Surrogate-model predictions

A single N interstitial directly beside a single H interstitial in beta-Si3N4 (P63/m) was studied in estimated HSE06, where its binding energy (Fermi level at the conduction band's bottom) equals -0.56 eV.